Surrogate-model predictions

Si2N2O in No. 36, complex of substitutional C on the N site and substitutional Ti on the Si site by ML-estimated HSE06 -> binding energy E_b (positive = bound) for E_F at midgap 0.07 eV
alpha-quartz SiO2 in No. 154, complex of substitutional Fe on the Si site and substitutional Nb on the Si site by ML-HSE06 (remark: shallow levels aren't counted) -> E(2+/1+) - E_VBM 0.05 eV
C-type Y2O3, complex of a missing O atom and a vanadium interstitial by ML-estimated HSE06 (remark: shallow levels aren't counted) -> E(0/1−) - E_VBM 4.92 eV
MgO, complex of substitutional B on the Mg site and substitutional I on the O site by estimated HSE06 (remark: shallow levels aren't counted) -> E(2+/1+) - E_VBM 5.18 eV
SiC in F-43m, Ru migration by the interstitial mechanism, 3C, charge +3 by ML-predicted r²SCAN -> migration barrier 2.91 eV
anatase (TiO2), complex of substitutional Fe on the Ti site and substitutional Re on the Ti site by ML-HSE06 (remark: shallow levels aren't counted) -> E(0/1−) - E_VBM 3.43 eV
Si, complex of a C interstitial and a Co interstitial by ML-predicted HSE06 -> binding energy E_b (positive = bound) for (C_i-Co_i)^{1-} formed from C_i^{1-} + Co_i^{0} 1.7 eV
zincblende ZnS in No. 216, complex of substitutional Ag on the Zn site and substitutional Mn on the Zn site by surrogate HSE06 -> binding energy E_b (positive = bound) for (Ag_Zn-Mn_Zn)^{0} formed from Ag_Zn^{1-} + Mn_Zn^{1+} 0.55 eV
monoclinic HfO2 in P21/c, Mo on Hf's site next to interstitial F by surrogate HSE06 -> binding energy E_b (positive = bound) for (Mo_Hf-F_i)^{1-} formed from Mo_Hf^{0} + F_i^{1-} 0.07 eV
diamond-cubic C, Ag hopping between interstitial positions, q = +1 by estimated r²SCAN -> migration barrier 0.73 eV
ordered Hf0.5Zr0.5O2 in No. 7, complex of substitutional As on the O site and substitutional Na on the Zr site, ordered alloy by ML-predicted HSE06 (remark: shallow levels aren't counted) -> E(0/2−) - E_VBM 2.88 eV
zinc-blende GaAs in F-43m, Cu on Ga's site next to Ge on Ga's site by ML-estimated HSE06 -> binding energy E_b (positive = bound) for neutral pair from neutral constituents 1.52 eV
AlN, complex of substitutional La on the Al site and substitutional Si on the N site by ML-estimated HSE06 (remark: shallow levels aren't counted) -> E(4+/3+) - E_VBM 0.54 eV
GaP, complex of substitutional As on the Ga site and a Ni interstitial by surrogate HSE06 (remark: shallow levels aren't counted) -> E(2+/1+) - E_VBM 0.74 eV
α-Al2O3 in R-3c, interstitial Co next to interstitial vanadium (V, which isn't a vacancy) by surrogate HSE06 (remark: shallow levels aren't counted) -> E(4+/3+) - E_VBM 2.7 eV
rhombohedral LaAlO3, complex of substitutional B on the Al site and substitutional B on the Al site by estimated HSE06 (remark: shallow levels aren't counted) -> E(2+/0) - E_VBM 0.75 eV
wurtzite GaN in P63mc, Mo on Ga's site next to interstitial Ni by estimated HSE06 (remark: shallow levels aren't counted) -> E_CBM - E(0/1−) 0 eV
CaF2 in No. 225, complex of substitutional Ga on the Ca site and substitutional Hf on the Ca site by ML-HSE06 (remark: shallow levels aren't counted) -> E(3+/1+) - E_VBM 6.28 eV
beta-Si3N4 in No. 176, complex of substitutional Al on the Si site and substitutional S on the N site by surrogate HSE06 (remark: shallow levels aren't counted) -> E(0/2−) - E_VBM 5.14 eV
zincblende BN, Cu hopping between interstitial positions, q = +2 by surrogate r²SCAN -> migration barrier 1.07 eV
monoclinic ZrO2, complex of substitutional Ba on the Zr site and substitutional Ti on the Zr site by ML-estimated HSE06 -> binding energy E_b (positive = bound) for neutral pair from neutral constituents 1.01 eV
cubic BAs in No. 216, complex of substitutional Si on the As site and a Ni interstitial by surrogate HSE06 -> binding energy E_b (positive = bound) for E_F at the CBM 0.17 eV
InGaZnO4 in No. 10, complex of substitutional Hf on the Zn site and substitutional S on the O site, ordered alloy by ML-predicted HSE06 (remark: shallow levels aren't counted) -> E(4+/2+) - E_VBM 0.61 eV
ZnTe in F-43m, W migration by the interstitial mechanism, zinc-blende, charge +6 by ML-estimated r²SCAN -> migration barrier 1.84 eV